Machine-learning estimates, not calculations

h-BN (space group P63/mmc), Sr on B's site next to a vacancy of B; surrogate HSE06 hybrid DFT; pairing energy (positive = bound) for neutral defects: 5.17 eV
germanium-I, (C_i–Sb_Ge) defect complex; surrogate HSE06 hybrid DFT (remark: shallow levels aren't counted); charge-state transition level (0/-1) referenced to the VBM: 0.67 eV
cubic diamond (carbon), (F_i–B_C) defect complex; surrogate HSE06 hybrid DFT; pairing energy (positive = bound) for B_C^{-1} + F_i^{-1} → (B_C–F_i)^{-2}: -1.4 eV
m-zirconia, (Sn_Zr–Ba_Zr) defect complex; surrogate HSE06 hybrid DFT; pairing energy (positive = bound) for Ba_Zr^{0} + Sn_Zr^{0} → (Ba_Zr–Sn_Zr)^{0}: 0.69 eV
A-lanthanum oxide, vanadium in an interstitial position complexed with a Cd substitutional on La; estimated HSE06 hybrid DFT; pairing energy (positive = bound) for Cd_La^{-1} + vanadium_i^{0} → (Cd_La–vanadium_i)^{-1}: 0.74 eV
bromellite (beryllium oxide), (Re_Be–Lu_Be) defect complex; surrogate HSE06 hybrid DFT; pairing energy (positive = bound) for Lu_Be^{+1} + Re_Be^{0} → (Lu_Be–Re_Be)^{+1}: 0.53 eV
cubic BAs (space group F-43m), As on B's site next to Cu on B's site; surrogate HSE06 hybrid DFT; pairing energy (positive = bound) for Fermi energy at the valence band edge: 0.49 eV
baddeleyite-type hafnium oxide, (S_O–Be_Hf) defect complex; ML-estimated HSE06 hybrid DFT (remark: shallow levels aren't counted); charge-state transition level (+2/0) under the CBM: 3.17 eV
β-gallium oxide, (Sn_Ga–Ca_Ga) defect complex; ML-predicted HSE06 hybrid DFT (remark: shallow levels aren't counted); charge-state transition level (+1/0) referenced to the VBM: 0.48 eV
bulk 2H-tungsten disulfide (space group P63/mmc), migration of the In interstitial, charge state +1; surrogate r2SCAN meta-GGA; migration barrier: 1.49 eV
wurtzite aluminum nitride (space group P63mc), migration of the Ti interstitial, charge state +4; estimated r2SCAN meta-GGA; migration barrier: 2.23 eV
4H-silicon carbide (space group P63mc), (C_i–Ti_Si) defect complex; ML-estimated HSE06 hybrid DFT (remark: shallow levels aren't counted); charge-state transition level (-1/-2) referenced to the VBM: 2.74 eV
wurtzite ZnO (space group P63mc), Mn on Zn's site next to interstitial Zn; ML-HSE06 hybrid DFT; pairing energy (positive = bound) for Fermi energy at the valence band edge: -0.44 eV
bixbyite indium oxide (space group Ia-3), (In_i–Cl_O) defect complex; ML-HSE06 hybrid DFT; pairing energy (positive = bound) for neutral defects: -0.43 eV
rutile titanium dioxide (space group P42/mnm), migration of the Ta interstitial, charge state +5; ML-estimated r2SCAN meta-GGA; migration barrier: 1.36 eV
CaF2 (space group Fm-3m), In on Ca's site next to N on F's site; ML-estimated HSE06 hybrid DFT (remark: shallow levels aren't counted); charge-state transition level (+4/+3) referenced to the VBM: 1.4 eV
rutile tin dioxide (space group P42/mnm), Sn-vacancy-assisted migration of Sn-site Ge, charge state -4; ML-predicted r2SCAN meta-GGA; migration barrier: 2.28 eV
alpha-alumina (space group R-3c), (Na_i–N_i) defect complex; surrogate HSE06 hybrid DFT; pairing energy (positive = bound) for neutral defects: 5.27 eV
diamond cubic Si (space group Fd-3m), Ag on Si's site next to Zn on Si's site; ML-estimated HSE06 hybrid DFT; pairing energy (positive = bound) for Fermi energy at the valence band edge: 1.72 eV
cubic gallium phosphide, (C_i–S_P) defect complex; ML-predicted HSE06 hybrid DFT (remark: shallow levels aren't counted); charge-state transition level (0/-1) referenced to the VBM: 1.16 eV
zinc-blende GaSb (space group F-43m), O on Sb's site next to interstitial Li; estimated HSE06 hybrid DFT; pairing energy (positive = bound) for O_Sb^{+1} + Li_i^{+1} → (O_Sb–Li_i)^{+2}: 0.04 eV
zinc-blende gallium arsenide, (Si_Ga–F_As) defect complex; surrogate HSE06 hybrid DFT; pairing energy (positive = bound) for Fermi energy at the conduction band edge: 1.28 eV
CuAu-I ordered In0.5Ga0.5As (space group P-4m2), (V_Ga–Mn_In) defect complex, alloy in an ordered configuration; estimated HSE06 hybrid DFT; pairing energy (positive = bound) for Mn_In^{0} + V_Ga^{-1} → (Mn_In–V_Ga)^{-1}: 0.12 eV
zinc-blende ZnTe (space group F-43m), migration of the C interstitial, charge state 0; ML-r2SCAN meta-GGA; migration barrier: 0.64 eV